Estimates for ideal, clean interfaces

B2 TiTc (110) on a delafossite PtCoO2 (01-12) substrate by surrogate r2SCAN+rVV10 → ideal work of separation (W_sep) 3.8 J m-2
P63/mmc C(0001) on Pnnm CuSe2(010) by surrogate r2SCAN+rVV10 → ideal work of separation (W_sep) 0.3 J m-2
P-3m1 Nd2O3(0001) on Pnma YF3(101) by surrogate r2SCAN+rVV10 → ideal work of separation (W_sep) 1.1 J m-2
hexagonal Nb2GaC (0001) on a L12 Ni3Si (110) substrate by surrogate r2SCAN+rVV10 → ideal work of separation (W_sep) 5 J m-2
bcc K (100) on a bcc Na (100) substrate by surrogate r2SCAN+rVV10 → ideal work of separation (W_sep) 0.3 J m-2
I4/mmm SrGa4(103) on Cmcm VB(111) by surrogate r2SCAN+rVV10 → ideal work of separation (W_sep) 2.4 J m-2
cubic Fe4N (110) on a tetragonal Co2B (211) substrate by surrogate r2SCAN+rVV10 → ideal work of separation (W_sep) 4.7 J m-2
rhombohedral Sb (0001) on a C15 ScNi2 (111) substrate by surrogate r2SCAN+rVV10 → ideal work of separation (W_sep) 1.8 J m-2
tetragonal MoO2 (001) on a cubic CaSe (100) substrate by surrogate r2SCAN+rVV10 (remark: this method failed a lab check: work of separation) → ideal work of separation (W_sep) 1 J m-2
FeB-type ZrGe (001) on a fcc Al (110) substrate by surrogate r2SCAN+rVV10 → ideal work of separation (W_sep) 1.9 J m-2
orthorhombic ScGe (010) on a cubic RbBr (100) substrate by surrogate r2SCAN+rVV10 (remark: this method failed a lab check: work of separation) → ideal work of separation (W_sep) 0.3 J m-2
hexagonal Zn (10-10) on an orthorhombic ZrPtGe (101) substrate by surrogate r2SCAN+rVV10 → ideal work of separation (W_sep) 2.3 J m-2
C2/m TiO(20-1) on Pm-3m YAg(110) by surrogate r2SCAN+rVV10 → ideal work of separation (W_sep) 1.9 J m-2
P-6m2 WC(10-11) on P-62m TaN(10-10) by surrogate r2SCAN+rVV10 → ideal work of separation (W_sep) 4.8 J m-2
cubic Ca3SnO (110) on a tetragonal LaCuOSe (102) substrate by surrogate r2SCAN+rVV10 → ideal work of separation (W_sep) 1.1 J m-2
triclinic HfZrO4 (001) [baddeleyite (001)] on a tetragonal Bi2O2Te (101) substrate by surrogate r2SCAN+rVV10 → ideal work of separation (W_sep) 1.2 J m-2